Output of a DFT surrogate for possibly hypothetical materials (not calculations).

ML-r2SCAN+rVV10 gives cubic In₃K₁₂O₄ in Im-3, no. 204 a reflectance (λ = 550 nm) of 22.4 %.